- CaZn3Ru2Au7 in I4mm: ML-r2SCAN meta-GGA bulk modulus 132 GPa
- Sr3LaCu2O8 in Imma: ML-r2SCAN meta-GGA bulk modulus 128 GPa